Machine-learning estimates, not calculations

Task: estimate the ML-HSE06 result for a Mn_i interstitial beside an extra, interstitial Be atom in silicon.
Answer: binding energy with pair and constituents neutral 0.99 eV